At the ML-r2SCAN+rVV10 with HSE06 band edges level, R$\bar{3}$m KNdTe$_2$(0001) covered by P4$_2$/mnm RuO$_2$(110) (remark: this method failed a lab check; 4f levels left out) shows a Schottky barrier to the conduction band of 1.83 eV. At the ML-DFT (r2SCAN) level, InAl$_2$Ba$_3$NO$_9$ (P4/mmm) shows a total (electronic + ionic) dielectric constant of 18.6. According to ML-r2SCAN+rVV10, the (110) surface of CsSbI3Br3 (Pmmm) has a surface formation energy of 0.15 J/m^2. At the ML-r2SCAN+U level, TcMoLaBaO$_6$ (Pc) (remark: without LO-TO splitting) shows an ω$_{max}$(Γ) of 706 cm⁻¹. At the ML-r2SCAN+rVV10 level, amorphous K61As20Si19 oxide (remark: a learned potential made the glass) shows a mass per unit volume of 3.03 g/cm^3. According to ML-r2SCAN+rVV10, the Os(0001)/Mg-terminated KMgF$_3$(001) (cubic perovskite type) interface (remark: this method failed a lab check) has an ideal work of separation of 0.56 J/m^2. According to ML-DFT (r2SCAN), a-Y$_{0.4}$Al$_{0.26}$Hf$_{0.18}$Ta$_{0.16}$O$_{1.75}$ (remark: a learned potential made the glass) has a static k value of 17.0. According to ML-DFT (r2SCAN), GaCdAgTe$_3$ (C222$_1$) has an average electron effective mass of 0.087 mₑ.